Machine-learning estimates, not calculations

Task: estimate the estimated HSE06 result for a vacancy on the oxygen site paired with a sodium atom at an interstitial site in polar orthorhombic HfO2.
Answer: defect-pair binding energy for v_O(-2) + Na_i(-1) → v_O–Na_i(-3) 1.12 eV

Task: estimate the surrogate HSE06 result for substitutional nitrogen on the oxygen sublattice beside a Br_O substitution in β-Ga2O3.
Answer: energy gain upon Br_O(+1) + N_O(0) → Br_O–N_O(+1) 0.07 eV

Q: What does ML-HSE06 give for the V_Si-Li_i pair in 4H-SiC (P63mc)?
A: The binding energy when E_F lies at the valence band's top is 1.35 eV.